# Estimates from a network trained on simulations for real and hypothetical materials (not calculations)

ML-DFT (r2SCAN) run on Au₄Ni₇Al₇Y₆N₄ (C2/m) finished: shear modulus = 64 GPa
ML-r2SCAN+U+rVV10 run on Ni₅Ca₁₀Li₆O₁₈ (P1) finished: shear modulus = 75 GPa
ML-hybrid DFT (HSE06) run on La₃H₁₃C₉NO₅ (P-1), (100) face, from the bulk band edges finished: IP = 6.63 eV
ML-DFT (r2SCAN) run on MgCu₂GeTe₂S₂ (P-1), 300 K finished: kL (no isotope scattering) = 3.8 W m⁻¹ K⁻¹
ML-r2SCAN+rVV10 with HSE06 band edges run on AgMg(110) on AlF3(11−20) (rhombohedral trifluoride structure) finished: φBn = 1.82 eV
ML-DFT (PBEsol) run on AlCoIr₂ (Immm) finished: bulk resistivity at room temperature = 14.9 μΩ cm
ML-HSE06+SOC run on In0.5Al0.125Ga0.375As0.6875P0.3125/In0.875Al0.125As on GaAs(110) (remark: this method failed a lab check) finished: hole barrier from In₀.₅Al₀.₁₂₅Ga₀.₃₇₅As₀.₆₈₇₅P₀.₃₁₂₅ into In₀.₈₇₅Al₀.₁₂₅As = -0.33 eV
ML-DFT (r2SCAN) run on Sn₂Sr₅As₆ (R-3m), 300 K finished: kL (no isotope scattering) = 2.05 W m⁻¹ K⁻¹
ML-DFT (r2SCAN) run on KAs3O8 (C2/c) finished: optical dielectric constant calculated with r2SCAN = 3.04
ML-DFT (r2SCAN) run on Al₂AgSc₂ (P4/mbm) finished: shear modulus = 51 GPa
ML-DFT (r2SCAN) run on Pt2O3 (Cmc21) finished: bare plasma frequency ωpl = 1.99 eV
ML-hybrid DFT (HSE06) run on Tl2InH15O6F12 (P-6m2) finished: estimated band gap Eg = 4.60 eV
ML-DFT (r2SCAN) run on ZrMo2N4 (Cmc21), (041) surface finished: work function Φ = 4.31 eV
ML-DFT (r2SCAN) run on PdAs₂Te₂ (R-3m) finished: estimated band gap Eg = 0.00 eV
ML-DFT (r2SCAN) run on calcium fluoride bromide (P4/nmm) finished: bulk modulus K = 32.6 GPa
ML-DFT (r2SCAN) run on Ra3Sn2O7 (Cmcm), (131) surface finished: IP = 4.15 eV